formula & space group & functional & remark & result \\
\hline
Zn2Pt3Se & P-3m1, no. 164 & ML-r²SCAN & - & plasma energy ħω_p 4.7 eV \\
1L-SnS in contact with TiTe2 & - & ML-r²SCAN+rVV10 with HSE06 band edges & this method failed a lab check & n-type Schottky barrier 1.7 eV \\
amorphous Ti0.57Si0.32Nb0.11O2.05 & - & ML-r²SCAN with HSE06's shift & a learned potential made the glass; this method failed a lab check & predicted optical gap E_opt from Tauc extrapolation 4.3 eV \\
amorphous Hf92Ni4La4 oxide & - & ML-r²SCAN with HSE06's shift & a learned potential made the glass; this method failed a lab check & predicted optical gap E_opt from Tauc extrapolation 5.2 eV \\